Estimates, from a fitted model

For each compound: ML-estimated E_g [eV]; ML-estimated thermal conductivity [W/(m K)]
ZnSe0.94S0.06: 2.65 7.6
K5Na6(BO2)11: 5.72 1.95
Co2S3 (cobalt sulfide): 0.52 7.7
Eu0.32Gd3.68Hf3O12 (europium gadolinium hafnium oxide): 5.16 2.16
CsTi0.3W1.7O6 (cesium titanium tungsten oxide): 3.31 1.42
Gd0.99Eu0.01H3O3: 5.72 3.16
Nd3Cr(BrO2)3: 2.18 1.86
BaTb2Zn0.99Co0.01O5: 4.11 1.89
Sn0.97Ta0.03O2 (tin tantalum oxide): 3.92 64
Pr2.7Ho0.3IrO7 (praseodymium holmium iridium oxide): 0.48 2.25
EuCoO3 (europium cobalt oxide): 1.28 5.9
Bi2Te2.84Se0.16: 0.19 1.15
KNdTiO4 (potassium neodymium titanium oxide) (space group No. 129): 3.91 2.05
ZrDy4La4Se4O10: 2.55 2.47
AgCuHgGeS4: 1.42 0.82
RbHoTl2Ag2Se4: 1.42 0.374
Li0.92Na0.08VI2O8 (space group No. 14): 2.49 1.15
EuMgSi2O6: 3.38 4.14
Mn2.55Co0.45Ta2O8 (manganese cobalt tantalum oxide): 2.89 2.41
C0.2Lu0.8I3: 3.07 0.79
Pb2Fe4O9F2: 1.94 4.35
SrCeCuS3 (strontium cerium copper sulfide): 1.89 1.22
CsCoS0.8O1.2: 1.47 2.10
Fe2GeS4: 1.01 2.12
Cs2KTbBr6 (cesium potassium terbium bromide): 5.24 0.53
Rb2NaCuF6 (rubidium sodium copper fluoride): 3.05 1.81
Zn0.92Be0.08Se (zinc beryllium selenide) (space group No. 216): 2.83 6.1
RbGaI4 (rubidium gallium iodide) (space group No. 14): 3.04 0.485
Cs2RbBiCl6 (cesium rubidium bismuth chloride): 3.34 0.381
SrZnGeS4: 3.44 1.46
Cs2GeP3.9As0.1O9: 4.74 1.45
Lu0.96Eu0.04AsSe4: 1.44 1.38